Estimated by a model fitted to DFT

| crystal | space group | system | theory | remark | result |
|---|---|---|---|---|---|
| alpha-quartz SiO2 | P3221 | P at an O site beside C at an O site | estimated HSE06 | shallow levels aren't counted | thermodynamic charge transition level (+2/+1) from the valence band 1.42 eV |
| cubic Sc2O3 | Ia-3 | Ca_Sc-La_Sc complex | ML-estimated HSE06 | shallow levels aren't counted | thermodynamic charge transition level (+1/0) from the valence band 0.7 eV |
| alpha-SnO | - | nearest-neighbour configuration of Mg on the Sn sublattice and a single Si atom replacing Sn | ML-estimated HSE06 | shallow levels aren't counted | transition level above valence band (0/-2) 0.51 eV |
| cubic diamond (C) | - | single Cl interstitial paired with the Li interstitial at nearest-neighbour distance | estimated HSE06 | shallow levels aren't counted | thermodynamic +1/0 level above the valence band 3.11 eV |
| rutile GeO2 | - | 1NN complex of substitutional C on the O site with a single H interstitial | ML-predicted HSE06 | shallow levels aren't counted | transition level above valence band (+7/+5) 0.45 eV |
| orthorhombic Si2N2O | - | complex of calcium at a silicon site and zirconium substituting for silicon | estimated HSE06 | shallow levels aren't counted | 0/-1 level relative to the VBM 1.93 eV |
| θ-Al2O3 | - | Se_O substitutional defect immediately neighbouring the Al_i defect | ML-HSE06 | shallow levels aren't counted | transition level above valence band (+4/+3) 0.03 eV |
| diamond cubic Si | - | C_i-Cl_i pair | ML-HSE06 | shallow levels aren't counted | transition level above valence band (0/-1) 0.99 eV |
| wurtzite GaN | P63mc | N vacancy beside S at a N site | surrogate HSE06 | shallow levels aren't counted | +2/+1 level relative to the VBM 2.43 eV |
| bixbyite In2O3 | Ia-3 | nearest-neighbor pair of S on the O site and a F atom occupying an O site | ML-estimated HSE06 | shallow levels aren't counted | +7/+5 charge-state transition energy above the VBM 0.46 eV |
| h-BN | P63/mmc | complex of a Sn_B substitution and an extra, interstitial Na atom | surrogate HSE06 | shallow levels aren't counted | 0/-2 charge-state transition energy above the VBM 5.38 eV |
| beta-SiC | - | extra, interstitial C atom beside a Sb_Si substitution | surrogate HSE06 | shallow levels aren't counted | ε(+1/0) referenced to the valence band edge 1.39 eV |
| m-ZrO2 | - | Ga on Zr's site next to In on Zr's site | surrogate HSE06 | shallow levels aren't counted | 0/-2 charge-state transition energy above the VBM 1.38 eV |
| C-type Y2O3 | - | F_i interstitial beside P in place of one Y atom | ML-estimated HSE06 | shallow levels aren't counted | ε(+1/-1) referenced to the valence band edge 3.98 eV |
| crystalline InGaZnO4, with Ga and Zn ordered in rows | - | Hf_Ga-Mg_Ga pair | estimated HSE06 | shallow levels aren't counted | position of the +1/0 level above the VBM 0.09 eV |
| wurtzite ZnO | P63mc | substitutional Cl on the O sublattice next to an O_Zn substitution | estimated HSE06 | shallow levels aren't counted | location of ε(+1/0) above the valence band edge 1.51 eV |
| bulk 2H-MoS2 | - | complex of substitutional Ga on the S sublattice and a Ti atom occupying a Mo site | estimated HSE06 | shallow levels aren't counted | transition level above valence band (+1/0) 0.07 eV |
| monoclinic HfO2 | P21/c | vacant Hf site directly beside La at a site normally held by Hf | surrogate HSE06 | shallow levels aren't counted | transition level above valence band (-3/-5) 2.56 eV |
| zircon-type HfSiO4 | - | nearest-neighbor pair of the O vacancy and Ta at a Si site | ML-predicted HSE06 | shallow levels aren't counted | location of ε(+3/+1) above the valence band edge 2.77 eV |
| HfZrO4 | Pc | Sr atom occupying a Hf site paired with a Cr interstitial, an ordered alloy | ML-estimated HSE06 | shallow levels aren't counted | ε(-2/-3) − E_V 5.17 eV |
| β-Si3N4 | - | nearest-neighbor pair of tin substituting for silicon and hafnium at a silicon site | ML-estimated HSE06 | shallow levels aren't counted | thermodynamic 0/-2 level above the valence band 3.99 eV |
| zinc-blende GaAs | - | nearest-neighbour configuration of one Se atom in place of a host As atom and one Si atom in place of a host Ga atom | estimated HSE06 | shallow levels aren't counted | thermodynamic +2/0 level above the valence band 1.11 eV |
| zinc-blende SiGe | F-43m | substitutional As on the Si site paired with N at an interstitial site at nearest-neighbour distance, an ordered alloy | surrogate HSE06 | shallow levels aren't counted | transition level for +1/0 relative to the VBM 0.13 eV |
| rutile SnO2 | - | zirconium on the tin site paired with a Mn_i interstitial | surrogate HSE06 | shallow levels aren't counted | +2/+1 charge-state transition energy above the VBM 2.14 eV |
| wurtzite AlN | - | nearest-neighbour pair of one Ni atom in an interstitial position and one Li atom in place of a host Al atom | estimated HSE06 | shallow levels aren't counted | transition level above valence band (-1/-2) 4.04 eV |
| B3 AlAs | - | complex of F substituting for As and a Na interstitial | surrogate HSE06 | shallow levels aren't counted | +1/-1 level relative to the VBM 1.42 eV |
| beta-Ga2O3 | - | interstitial N immediately neighbouring Be at an interstitial site | ML-HSE06 | shallow levels aren't counted | thermodynamic +3/+1 level above the valence band 1.4 eV |
| anatase (TiO2) | - | Zn on Ti's site next to a vacancy of Ti | estimated HSE06 | shallow levels aren't counted | thermodynamic charge transition level (-2/-6) from the valence band 2.08 eV |
| hexagonal La2O3 | - | nearest-neighbour pair of Hf substituting for La and an extra C atom between lattice sites | estimated HSE06 | shallow levels aren't counted | +5/+3 level relative to the VBM 2.74 eV |
| wurtzite BeO | - | one F atom in an interstitial position paired with Li at an interstitial site at nearest-neighbour distance | ML-predicted HSE06 | shallow levels aren't counted | location of ε(+2/+1) above the valence band edge 0.4 eV |
| zinc-blende BAs | - | zirconium substituting for boron next to substitutional zirconium on the boron sublattice | ML-estimated HSE06 | shallow levels aren't counted | transition level above valence band (+2/+1) 1.65 eV |
| fluorite CeO2 | - | nearest-neighbor pair of an O interstitial and an extra, interstitial C atom | ML-estimated HSE06 | shallow levels aren't counted | location of ε(+2/0) above the valence band edge 2.52 eV |